These calculated values have been blurred a little, so none is exact.

Note that the approximate r2SCAN meta-GGA dopant energy at the interface relative to that in bulk In0.5Ga0.5As for germanium incorporated on aluminum, gallium or indium sites at the interface between In0.5Al0.5As and the In0.5Ga0.5As(001) substrate (impurity sheet density 0.72×10¹⁴ cm⁻²) is about 0.05 eV.
At the approximate r²SCAN with HSE06 band edges level, the p-type Schottky barrier for the Lu3Si5–Si(001) interface, with interfacial C (remark: this method failed its lab check) is 0.8 eV.
Here the VBO (Al0.25Ga0.75N relative to GaN) for the interface of Al0.25Ga0.75N on GaN(0001) is given by approximate HSE06 hybrid DFT as 0.05 eV.
The predicted ΔEm for migration in the (0 0 1) plane for Co migration by the interstitial mechanism in LiTaO3 (R3c, rhombohedral, charge +1, unpaired electrons: 2), using approximate r2SCAN meta-GGA, is 1.38 eV.
